Estimates for ideal, clean interfaces

I41/amd Sn (100) on a Fm-3m HgF2 (100) substrate
functional: ML-predicted r2SCAN+rVV10
remark: this method failed a lab check: work of separation
work of separation (WoS): 2 J m-2

I4/mcm CuAl2(101) on R-3m Bi2Te3(0001)
functional: ML-predicted r2SCAN+rVV10
remark: this method failed a lab check: work of separation
work of separation (WoS): 0.62 J m-2

P63/mmc Lu (0001) on an I4/mmm Ba2SnO4 (001) substrate
functional: ML-predicted r2SCAN+rVV10
remark: this method failed a lab check: work of separation
work of separation (WoS): 1.5 J m-2

C2/c Pd5B2(100) on P4/mmm TaRu(101)
functional: ML-predicted r2SCAN+rVV10
work of separation (WoS): 3.97 J m-2

P6/mmm YCu5(10-10) on Pm-3m AuZn(100)
functional: ML-predicted r2SCAN+rVV10
work of separation (WoS): 3.04 J m-2

P-421c Pd4Se (100) on a R-3m CaCN2 (11-20) substrate
functional: ML-predicted r2SCAN+rVV10
remark: this method failed a lab check: work of separation
work of separation (WoS): 1.05 J m-2

Fm-3m Au (111) on a Fm-3m ZrB12 (111) substrate
functional: ML-predicted r2SCAN+rVV10
work of separation (WoS): 2.89 J m-2

P6/mmm MgB2 (10-10) on a Pbcn W2C (101) substrate
functional: ML-predicted r2SCAN+rVV10
work of separation (WoS): 5.8 J m-2

I4/mmm In(101) on P6/mmm NbAu2(10-11)
functional: ML-predicted r2SCAN+rVV10
work of separation (WoS): 2.2 J m-2

Pm-3m YB6(111) on Fm-3m NdS(100)
functional: ML-predicted r2SCAN+rVV10
work of separation (WoS): 1.24 J m-2

Cmmm Nb5B6 (010) on a Fm-3m Ir (110) substrate
functional: ML-predicted r2SCAN+rVV10
work of separation (WoS): 5.6 J m-2

Im-3m W (110) on an I4/mmm Sr2TiO4 (110) substrate
functional: ML-predicted r2SCAN+rVV10
remark: this method failed a lab check: work of separation
work of separation (WoS): 1.54 J m-2

P6/mmm LaGa2(0001) on Pmmn CuTe(001)
functional: ML-predicted r2SCAN+rVV10
work of separation (WoS): 1.79 J m-2

Pnnm NiSb2 (101) on a Fm-3m YSb (100) substrate
functional: ML-predicted r2SCAN+rVV10
work of separation (WoS): 1.1 J m-2

Pm-3m MgAg(110) on Pnma ZrPtGe(100)
functional: ML-predicted r2SCAN+rVV10
work of separation (WoS): 2.44 J m-2

Re (0001)–rock salt-structured BaO (110) interface
functional: ML-predicted r2SCAN+rVV10
remark: this method failed a lab check: a work of adhesion's change between two substrates
interfacial cleavage energy: 1.36 J m-2

Ag (111)–HfO2 (−111) (baddeleyite type) interface
functional: ML-predicted r2SCAN+rVV10
remark: this method failed a lab check: a work of adhesion's change between two substrates
interfacial cleavage energy: 0.76 J m-2

Im-3m Mo (100) on a Fm-3m Au (100) substrate
functional: ML-predicted r2SCAN+rVV10
work of separation (WoS): 3.75 J m-2

R-3m CdCN2(01-12) on Cmcm YBO3(100)
functional: ML-predicted r2SCAN+rVV10
work of separation (WoS): 1.21 J m-2

Cmcm Pd3Te2(010) on I41md NbP(103)
functional: ML-predicted r2SCAN+rVV10
work of separation (WoS): 2.09 J m-2

I41md NbP (001) on a Fm-3m BaTe (100) substrate
functional: ML-predicted r2SCAN+rVV10
remark: this method failed a lab check: work of separation
work of separation (WoS): 1.41 J m-2

I4/mmm In (110) on a P63/mmc Tm (0001) substrate
functional: ML-predicted r2SCAN+rVV10
work of separation (WoS): 2.42 J m-2

Cmcm LaRh (111) on an I-42d CuInSe2 (110) substrate
functional: ML-predicted r2SCAN+rVV10
remark: this method failed a lab check: work of separation
work of separation (WoS): 1.8 J m-2

P63/mmc Zr2InN (0001) on a R-3c NaNO3 (0001) substrate
functional: ML-predicted r2SCAN+rVV10
remark: this method failed a lab check: work of separation
work of separation (WoS): 4.1 J m-2